Machine-learning estimates for real and hypothetical materials (not simulated directly):

ML-r2SCAN+rVV10 run on a-Sn0.18Ge0.27Sb0.3S0.25 (remark: a learned potential made the glass) finished: mass density = 5.2 g/cm³
ML-DFT-r2SCAN run on C6H6NBr [No. 120] finished: total (electronic + ionic) dielectric constant = 3.9
ML-r2SCAN and r2SCAN+rVV10 run on K2USnSe4 [No. 10] finished: electronic dielectric constant = 6.7
ML-DFT-HSE06 run on Na2CdCl4 [I4/mmm], (110) surface, from the bulk band edges finished: ionization potential (IP) = 8.2 eV
ML-r2SCAN+rVV10 run on V3Si(100)/PrNbO4(22-1) interface (remark: this method failed a lab check) finished: work per unit area to separate the interface into two free surfaces = 2.2 J/m2
ML-r2SCAN+rVV10 with HSE06 band edges run on InAs(110)/RbHoSe2(10-14) (remark: 4f levels left out) finished: valence band discontinuity ΔEv (positive if higher in InAs) = 0.7 eV
ML-HSE06 + spin-orbit coupling run on In0.25Al0.125Ga0.625As/CdMgS (Cd fraction 0.1875) heterojunction, strained to InP (001) (remark: this method failed a lab check) finished: valence band discontinuity ΔEv (positive if higher in In0.25Al0.125Ga0.625As) = 2.1 eV
ML-DFT-r2SCAN run on SrGa3NiPd [No. 1] finished: bulk modulus B0 = 81 GPa
ML-r2SCAN+rVV10 with HSE06 band edges run on ML SnSe on an Au(110) electrode (remark: this method failed a lab check) finished: barrier height ΦBn = 0.8 eV
ML-DFT-r2SCAN run on Nb12Pd3In [No. 47] finished: ΔEf = -0.1 eV atom⁻¹
ML-HSE06 with spin-orbit coupling where it matters, averaged at 300 K, over all directions run on K2Cu2US4 [No. 12] finished: average hole effective mass (HSE06) = 1.5 m_e
ML-DFT-HSE06 run on AgMgVO4 [No. 62], substitutional Mo impurity at the vanadium site (remark: further charges may be stable) finished: (+/0) level relative to the valence band maximum = 2.9 eV